Surrogate-model predictions

{"compound": "β-Ga2O3", "space_group": "C2/m", "system": "S on O's site next to interstitial Cr", "method": "ML-predicted DFT-HSE06", "remark": "shallow levels aren't counted", "transition level above valence band (+1/0) [eV]": 3.71}
{"compound": "beta-Si3N4", "system": "Zr-In pair (Zr_Si–In_Si)", "method": "ML-DFT-HSE06", "remark": "shallow levels aren't counted", "transition level above valence band (+1/0) [eV]": 0.09}
{"compound": "alpha-Al2O3", "system": "Fe-Be pair (Fe_Al–Be_Al)", "method": "ML-predicted DFT-HSE06", "remark": "shallow levels aren't counted", "transition level above valence band (+2/+1) [eV]": 0.39}
{"compound": "α-GaN", "system": "Lu-I pair (Lu_Ga–I_N)", "method": "ML-estimated DFT-HSE06", "remark": "shallow levels aren't counted", "transition level above valence band (+2/0) [eV]": 2.9}